{"compound": "CaHfO3/Y0.5Bi0.5ScO3 on SrTiO3(001)", "method": "an ML model of a dielectric-dependent hybrid+SOC", "remark": "this method failed a lab check", "barrier height for holes going from CaHfO₃ to Y₀.₅Bi₀.₅ScO₃ [eV]": -1.42}
{"compound": "barium titanate/strontium hafnate interface on a (001) BaSn₀.₅Ti₀.₅O₃ substrate", "method": "an ML model of a dielectric-dependent hybrid+SOC", "remark": "this method failed a lab check", "barrier height for holes going from BaTiO₃ to SrHfO₃ [eV]": 0.81}
{"compound": "BaGe₀.₂₅Hf₀.₇₅O₃/lead hafnate interface on a (001) PbSnO₃ substrate", "method": "an ML model of a dielectric-dependent hybrid+SOC", "remark": "this method failed a lab check", "barrier height for holes going from BaHf₀.₇₅Ge₀.₂₅O₃ to PbHfO₃ [eV]": -1.15}
{"compound": "CaGe₀.₂₅Sn₀.₇₅O₃/Pb₀.₅Ba₀.₅HfO₃ interface on a (001) PbHfO₃ substrate", "method": "an ML model of a dielectric-dependent hybrid+SOC", "remark": "this method failed a lab check", "barrier height for holes going from CaSn₀.₇₅Ge₀.₂₅O₃ to Ba₀.₅Pb₀.₅HfO₃ [eV]": -0.95}
{"compound": "PbGe₀.₇₅Ti₀.₂₅O₃/strontium zirconate interface on a (001) Ba₀.₅Pb₀.₅TiO₃ substrate", "method": "an ML model of a dielectric-dependent hybrid+SOC", "remark": "this method failed a lab check", "barrier height for holes going from PbTi₀.₂₅Ge₀.₇₅O₃ to SrZrO₃ [eV]": 1.28}
{"compound": "β-AlGa₀.₇₅In₀.₂₅O₃/β-AlGaO₃ interface on a (2̄01) β-Al₀.₇₅Ga₁.₂₅O₃ substrate", "method": "an ML model of a dielectric-dependent hybrid+SOC", "remark": "this method failed a lab check", "barrier height for holes going from β-AlIn₀.₂₅Ga₀.₇₅O₃ to β-AlGaO₃ [eV]": 0.22}
{"compound": "BaSn0.5Ti0.5O3/BaZr0.75Hf0.25O3 on LaYO3(001)", "method": "an ML model of a dielectric-dependent hybrid+SOC", "remark": "this method failed a lab check", "barrier height for holes going from BaSn₀.₅Ti₀.₅O₃ to BaZr₀.₇₅Hf₀.₂₅O₃ [eV]": 0.24}
{"compound": "potassium niobate/LaSc₀.₇₅Al₀.₂₅O₃ interface on a (001) KTa₀.₂₅Nb₀.₇₅O₃ substrate", "method": "an ML model of a dielectric-dependent hybrid+SOC", "remark": "this method failed a lab check", "barrier height for holes going from KNbO₃ to LaAl₀.₂₅Sc₀.₇₅O₃ [eV]": 0.07}
{"compound": "SrTi₀.₅Hf₀.₅O₃/SrGe₀.₇₅Zr₀.₂₅O₃ interface on a (001) Ba₀.₅Pb₀.₅Hf₀.₂₅Sn₀.₇₅O₃ substrate", "method": "an ML model of a dielectric-dependent hybrid+SOC", "remark": "this method failed a lab check", "barrier height for holes going from SrHf₀.₅Ti₀.₅O₃ to SrZr₀.₂₅Ge₀.₇₅O₃ [eV]": -0.26}
{"compound": "PbSn0.5Ti0.5O3/YScO3 on Sr0.5Pb0.5SnO3(001)", "method": "an ML model of a dielectric-dependent hybrid+SOC", "remark": "this method failed a lab check", "barrier height for holes going from PbSn₀.₅Ti₀.₅O₃ to YScO₃ [eV]": 0.70}
{"compound": "β-Al₁.₂₅In₀.₅Ga₀.₂₅O₃/β-Ga₂O₃ interface on a (001) β-Al₁.₂₅In₀.₂₅Ga₀.₅O₃ substrate", "method": "an ML model of a dielectric-dependent hybrid+SOC", "remark": "this method failed a lab check", "barrier height for holes going from β-Al₁.₂₅In₀.₅Ga₀.₂₅O₃ to β-Ga₂O₃ [eV]": -0.05}
{"compound": "SrSn₀.₂₅Zr₀.₇₅O₃/Ba₀.₅Ca₀.₅Zr₀.₂₅Hf₀.₇₅O₃ interface on a (001) KNbO₃ substrate", "method": "an ML model of a dielectric-dependent hybrid+SOC", "remark": "this method failed a lab check", "barrier height for holes going from SrZr₀.₇₅Sn₀.₂₅O₃ to Ba₀.₅Ca₀.₅Zr₀.₂₅Hf₀.₇₅O₃ [eV]": -0.08}